Approximate values: calculated results with some random noise added.

Our approximate r²SCAN estimate of the ΔE_seg (GaAs bulk → interface) for interfacial Mg occupying Al or Ga lattice sites in the Al0.25Ga0.75As/GaAs(001) heterostructure (1.56×10¹⁴ cm⁻²) is about 0.05 eV.
The approximate r²SCAN data give the ΔE_seg (In0.5Al0.5As bulk → interface) for B in place of Al or In at the interface of In0.5Al0.5As on InP(001) (1.43×10¹⁴ per cm²) as about -0.3 eV.
According to approximate HSE, the ΔE_seg (Al0.5Ga0.5As bulk → interface) for interfacial Cd occupying Al or Ga lattice sites in the Al0.5Ga0.5As/GaAs(001) heterostructure (1.56×10¹⁴ cm⁻²) equals -0.04 eV.
For reference, the approximate r²SCAN segregation energy from bulk Si for the Si0.75Ge0.25/Si(001) heterojunction with Bi on an interfacial Ge or Si site (1.69×10¹⁴ cm⁻²) (remark: the alloy is an ordered stand-in) is about -0.1 eV.
For interfacial Zn occupying Ga or In lattice sites in the In0.25Ga0.75As/GaAs(001) heterostructure (1.56×10¹⁴ cm⁻²), we find the approximate r²SCAN ΔE_seg (GaAs bulk → interface) to be -0.1 eV.
Going by approximate r²SCAN, the ΔE_seg (Si0.5Ge0.5 bulk → interface) for the Si0.5Ge0.5/Si(110) interface containing H interstitials (0.6×10¹⁴ cm⁻²) (remark: the alloy is an ordered stand-in) should be 0.06 eV.
Evaluating the ΔE_seg (AlN bulk → interface) for the C-on-N substitutional defect at the interface of AlN on (0001)-oriented GaN (2.85×10¹⁴ cm⁻²) with approximate HSE gives -0.93 eV.
Note on substitutional Al on Ge or Si sites at the Si/Si0.75Ge0.25(001) heterointerface (1.66×10¹⁴ cm⁻²) (remark: the alloy is an ordered stand-in): ΔE_seg (Si0.75Ge0.25 bulk → interface) with approximate r²SCAN is -0.02 eV.
The approximate HSE value of the segregation energy from bulk Ge for Se in place of Ge or Si at the interface of Si0.5Ge0.5 on Ge(001) (1.55×10¹⁴ per cm²) (remark: the alloy is an ordered stand-in) is about -0.2 eV.
For the Sb-on-P substitutional defect at the interface of In0.5Al0.5P on (001)-oriented In0.5Ga0.5P (0.78×10¹⁴ cm⁻²), the ΔE_seg (In0.5Ga0.5P bulk → interface) at the approximate r²SCAN level of theory is -0.03 eV.
In this work, the segregation energy from bulk Ge for substitutional Al on Ge or Si sites at the Ge/Si0.25Ge0.75(001) interface (0.79×10¹⁴ cm⁻²) (remark: the alloy is an ordered stand-in) at the approximate r²SCAN level is 0.1 eV.
The ΔE_seg (Si0.5Ge0.5 bulk → interface) that approximate HSE assigns to the Si0.5Ge0.5/Si(111) heterojunction with Ga on an interfacial Ge or Si site (1.95×10¹⁴ cm⁻²) (remark: the alloy is an ordered stand-in) is 0.1 eV.
For the ΔE_seg (Al0.25Ga0.75N bulk → interface) for the O-on-N substitutional defect at the interface of Al0.25Ga0.75N on (0001)-oriented GaN (0.95×10¹⁴ cm⁻²), the approximate r²SCAN value is 0.08 eV.
Approximate HSE predicts the ΔE_seg (In0.5Al0.5As bulk → interface) for interfacial Be occupying Al or In lattice sites in the In0.5Al0.5As/InP(001) heterostructure (1.43×10¹⁴ cm⁻²) to be about -0.1 eV.
The approximate HSE data give the ΔE_seg (GaN bulk → interface) for the Sb-on-N substitutional defect at the interface of In0.25Ga0.75N on (0001)-oriented GaN (2.85×10¹⁴ cm⁻²) as about -0.63 eV.
